Pd3NiCo [P2_1/m] by ML-r²SCAN → ΔE_f with SOC 0.00 eV/atom